amorphous silicon aluminum scandium titanium oxide (Al/(Si+Al+Sc+Ti) = 0.37, Sc/(Si+Al+Sc+Ti) = 0.1, Ti/(Si+Al+Sc+Ti) = 0.04) by ML-r2SCAN meta-GGA (remark: a learned potential made the glass) -> E_form -3.06 eV atom⁻¹
amorphous Ga–Si–As–Te–Se (10 at.% Ga, 16 at.% Si, 21 at.% As, 44 at.% Te and 9 at.% Se) by ML-r2SCAN+D3 (remark: a learned potential made the glass) -> E_form -0.05 eV atom⁻¹
amorphous As74Al26 oxynitride with 37% N by ML-r2SCAN meta-GGA (remark: a learned potential made the glass) -> E_form -1.55 eV atom⁻¹
amorphous Si79Ti21 oxynitride with 12% N by ML-r2SCAN meta-GGA (remark: a learned potential made the glass) -> E_form -2.67 eV atom⁻¹
amorphous Si–As–Te–Se (9 at.% Si, 33 at.% As, 51 at.% Te and 7 at.% Se) by ML-r2SCAN+D3 (remark: a learned potential made the glass) -> E_form 0.06 eV atom⁻¹
amorphous Si–As–S (5 at.% Si, 5 at.% As and 90 at.% S) by ML-r2SCAN+D3 (remark: a learned potential made the glass) -> E_form -0.08 eV atom⁻¹
amorphous magnesium silicon lanthanum oxide (Si/(Mg+Si+La) = 0.41, La/(Mg+Si+La) = 0.16) by ML-r2SCAN meta-GGA (remark: a learned potential made the glass) -> E_form -3.09 eV atom⁻¹
amorphous Ge–Si–Se (8 at.% Ge, 12 at.% Si and 80 at.% Se) by ML-r2SCAN+D3 (remark: a learned potential made the glass) -> E_form -0.15 eV atom⁻¹
amorphous silicon aluminum magnesium oxide (Al/(Si+Al+Mg) = 0.33, Mg/(Si+Al+Mg) = 0.25) by ML-r2SCAN meta-GGA (remark: a learned potential made the glass) -> E_form -2.99 eV atom⁻¹
amorphous Y56Se29Sr15 oxide by ML-r2SCAN meta-GGA (remark: a learned potential made the glass) -> E_form -2.94 eV atom⁻¹
amorphous Ge–Sb–Te–Se (40 at.% Ge, 4 at.% Sb, 36 at.% Te and 20 at.% Se) by ML-r2SCAN+D3 (remark: a learned potential made the glass) -> E_form -0.01 eV atom⁻¹
amorphous Sb22As55Se23 by ML-r2SCAN+D3 (remark: a learned potential made the glass) -> E_form 0.03 eV atom⁻¹
amorphous Ge–As–Te (12 at.% Ge, 55 at.% As and 33 at.% Te) by ML-r2SCAN+D3 (remark: a learned potential made the glass) -> E_form 0.11 eV atom⁻¹
amorphous Ge18Ga21Se52Te9 by ML-r2SCAN+D3 (remark: a learned potential made the glass) -> E_form -0.36 eV atom⁻¹
amorphous Si55Sc45 oxynitride with 13% N by ML-r2SCAN meta-GGA (remark: a learned potential made the glass) -> E_form -2.97 eV atom⁻¹
amorphous Si94Ti6 oxynitride with 6% N by ML-r2SCAN meta-GGA (remark: a learned potential made the glass) -> E_form -2.79 eV atom⁻¹
amorphous Ga–Ge–S (26 at.% Ga, 17 at.% Ge and 57 at.% S) by ML-r2SCAN+D3 (remark: a learned potential made the glass) -> E_form -0.52 eV atom⁻¹
amorphous magnesium aluminum tantalum silicon oxide (Al/(Mg+Al+Ta+Si) = 0.24, Ta/(Mg+Al+Ta+Si) = 0.24, Si/(Mg+Al+Ta+Si) = 0.15) by ML-r2SCAN meta-GGA (remark: a learned potential made the glass) -> E_form -2.99 eV atom⁻¹
amorphous aluminum silicon yttrium oxide (Si/(Al+Si+Y) = 0.22, Y/(Al+Si+Y) = 0.22) by ML-r2SCAN meta-GGA (remark: a learned potential made the glass) -> E_form -3.24 eV atom⁻¹
amorphous aluminum yttrium lanthanum silicon oxide (Y/(Al+Y+La+Si) = 0.32, La/(Al+Y+La+Si) = 0.2, Si/(Al+Y+La+Si) = 0.04) by ML-r2SCAN meta-GGA (remark: a learned potential made the glass) -> E_form -3.44 eV atom⁻¹
amorphous TeS (atomic ratio Te:S = 30:70) by ML-r2SCAN+D3 (remark: a learned potential made the glass) -> E_form 0.08 eV atom⁻¹
amorphous silicon aluminum yttrium oxide (Al/(Si+Al+Y) = 0.32, Y/(Si+Al+Y) = 0.12) by ML-r2SCAN meta-GGA (remark: a learned potential made the glass) -> E_form -3.08 eV atom⁻¹
amorphous Si22Ge7Te71 by ML-r2SCAN+D3 (remark: a learned potential made the glass) -> E_form 0.04 eV atom⁻¹
amorphous As39Ta39Sc22 oxynitride with 24% N by ML-r2SCAN meta-GGA (remark: a learned potential made the glass) -> E_form -2.25 eV atom⁻¹
amorphous Si–Sb–S (10 at.% Si, 22 at.% Sb and 68 at.% S) by ML-r2SCAN+D3 (remark: a learned potential made the glass) -> E_form -0.29 eV atom⁻¹
amorphous Ge–As–S (37 at.% Ge, 16 at.% As and 47 at.% S) by ML-r2SCAN+D3 (remark: a learned potential made the glass) -> E_form -0.14 eV atom⁻¹
amorphous Si64Y36 oxynitride with 14% N by ML-r2SCAN meta-GGA (remark: a learned potential made the glass) -> E_form -2.95 eV atom⁻¹
amorphous lanthanum yttrium silicon oxide (Y/(La+Y+Si) = 0.23, Si/(La+Y+Si) = 0.16) by ML-r2SCAN meta-GGA (remark: a learned potential made the glass) -> E_form -3.47 eV atom⁻¹
amorphous Ge–As–Se–S (37 at.% Ge, 26 at.% As, 17 at.% Se and 20 at.% S) by ML-r2SCAN+D3 (remark: a learned potential made the glass) -> E_form -0.06 eV atom⁻¹
amorphous Si–Sb–Te–Se (16 at.% Si, 7 at.% Sb, 22 at.% Te and 55 at.% Se) by ML-r2SCAN+D3 (remark: a learned potential made the glass) -> E_form -0.18 eV atom⁻¹
amorphous Ge–As–S (22 at.% Ge, 16 at.% As and 62 at.% S) by ML-r2SCAN+D3 (remark: a learned potential made the glass) -> E_form -0.20 eV atom⁻¹
amorphous Al38Sr32Si30 oxide by ML-r2SCAN meta-GGA (remark: a learned potential made the glass) -> E_form -3.17 eV atom⁻¹